rhombohedral Sr6PrGaFe3B3O18 in R-3
functional: ML-r²SCAN+U and HSE06
ε∞: 3.75

amorphous Nb–Si–Ca–O (13.8 at.% Nb, 11.8 at.% Si, 8.1 at.% Ca and 66.3 at.% O)
functional: ML-r²SCAN+rVV10
remark: a learned potential made the glass
ρ: 3.52 g/cm3